Machine-learning estimates, not calculations

Q: What does surrogate r2SCAN give for rhenium hopping between interstitial positions in monoclinic HfO2 (singly positive)?
A: The migration barrier is 3.24 eV.

Q: What does ML-predicted HSE06 give for a pair made of a titanium dopant on a silicon site and a zinc dopant on a carbon site (Ti_Si–Zn_C) in 4H-SiC [P6_3mc]?
A: The E_bind (energy cost of separating the pair) for Fermi energy at mid-gap is 0.82 eV.